These calculated values have been blurred a little, so none is exact.

Result for a PtSSe/WSeTe heterobilayer, approximate r2SCAN+rVV10 with HSE06 band edges level, electron barrier from WSeTe into PtSSe: -0.5 eV.
System: a Mo0.25W0.75Te2/hafnium disulfide heterobilayer (remark: unreliable, as it has next to no gap); functional: approximate r2SCAN+rVV10 with HSE06 band edges; electron barrier from HfS2 into Mo0.25W0.75Te2: about 0.9 eV.
This section concerns a hafnium diselenide/Mo0.5W0.5Te2 heterobilayer, whose electron barrier from Mo0.5W0.5Te2 into HfSe2 in approximate r2SCAN+rVV10 with HSE06 band edges is about -0.69 eV.
Density functional theory with approximate r2SCAN+rVV10 with HSE06 band edges puts the electron barrier from Bi2Te2Se into MoSi2N4 for a MoSi2N4/Bi2Te2Se heterobilayer at about 1.2 eV.
The approximate r2SCAN+rVV10 with HSE06 band edges number for the electron barrier from BiOCl into BN of a boron nitride/bismuth oxychloride heterobilayer is 3.7 eV.
At the approximate r2SCAN+rVV10 with HSE06 band edges level, the electron barrier from ZrNBr into GaSe for a gallium selenide/zirconium nitride bromide heterobilayer is about 0.75 eV.
Approximate r2SCAN+rVV10 with HSE06 band edges | a tin diselenide/Mo0.5W0.5Te2 heterobilayer (remark: unreliable, as it has next to no gap) | electron barrier from Mo0.5W0.5Te2 into SnSe2 | about -1.68 eV
Applied to a WSi2N4/Sb2Te2Se heterobilayer, approximate r2SCAN+rVV10 with HSE06 band edges gives the electron barrier from Sb2Te2Se into WSi2N4 as 0.97 eV.
Note on a SrFI/MoSi2N4 heterobilayer: electron barrier from MoSi2N4 into SrFI with approximate r2SCAN+rVV10 with HSE06 band edges is 1.5 eV.
Evaluating the electron barrier from GeBi2Te4 into InSe for an indium monoselenide/GeBi2Te4 heterobilayer with approximate r2SCAN+rVV10 with HSE06 band edges gives -0.1 eV.
Property: electron barrier from In2Se3-tet into GeH; system: a germanium monohydride/In2Se3-tet heterobilayer; approximate r2SCAN+rVV10 with HSE06 band edges value: 0.62 eV.
Note that the approximate r2SCAN+rVV10 with HSE06 band edges electron barrier from Mo0.5W0.5Te2 into WTeSe for a WTeSe/Mo0.5W0.5Te2 heterobilayer is -0.71 eV.
We report the approximate r2SCAN+rVV10 with HSE06 band edges electron barrier from MoSeS into MoSTe for MoSTe on MoSeS as 1.15 eV.
Note on a carbon monofluoride/molybdenum ditelluride heterobilayer: electron barrier from MoTe2 into CF with approximate r2SCAN+rVV10 with HSE06 band edges is -0.28 eV.
At the approximate r2SCAN+rVV10 with HSE06 band edges level, the electron barrier from MgPSe3 into GeS for a germanium monosulfide/MgPSe3 heterobilayer is about 0.96 eV.
